Estimates for ideal, clean interfaces

When orthorhombic CaSnO3(010) on tetragonal LaOF(100) is calculated with estimated r²SCAN+rVV10, the work of separation is 1.31 J/m².
When cubic ThO2(110) on tetragonal InGaAs2(001) [zincblende (100)] is calculated with estimated r²SCAN+rVV10, the work of separation is 1.13 J/m².
When cubic Ca(110) on cubic ZnAl2O4(100) is calculated with estimated r²SCAN+rVV10 (remark: this method failed a lab check: work of separation), the work of separation is 3.35 J/m².
We ran estimated r²SCAN+rVV10 on TiAl3-type NbGa3(001) on tetragonal CuInS2(101) (remark: this method failed a lab check: work of separation) and found that its work of separation is 1.45 J/m².
We ran estimated r²SCAN+rVV10 on TaN(10-11) (P-62m) on face-centered cubic Pb(100) and found that its work of separation is 1.42 J/m².
When Pm-3m Pd3Sn(100) on P21/c Ca3WO6(001) is calculated with estimated r²SCAN+rVV10 (remark: this method failed a lab check: work of separation), the work of separation is 1.35 J/m².
We ran estimated r²SCAN+rVV10 on GdFeO3-type SrRuO3(010) on cubic AlP(110) (remark: this method failed a lab check: work of separation) and found that its work of separation is 1.72 J/m².
When cubic LuRh2(111) on orthorhombic CoB(001) is calculated with estimated r²SCAN+rVV10, the work of separation is 4.54 J/m².
When C2/m Pt3Si(10-1) on I4/mmm Sr2ZnN2(001) is calculated with estimated r²SCAN+rVV10 (remark: this method failed a lab check: work of separation), the work of separation is 2.07 J/m².
We ran estimated r²SCAN+rVV10 on tetragonal HfSiS(001) on hexagonal Cr2AlC(0001) and found that its work of separation is 2.55 J/m².
When hexagonal NbSe2(0001) on monoclinic Ba2TiO4(010) is calculated with estimated r²SCAN+rVV10 (remark: this method failed a lab check: work of separation), the work of separation is 0.49 J/m².
We ran estimated r²SCAN+rVV10 on monoclinic Ta2Se3(10-1) on tetragonal Ba2HfS4(001) (remark: this method failed a lab check: work of separation) and found that its work of separation is 0.41 J/m².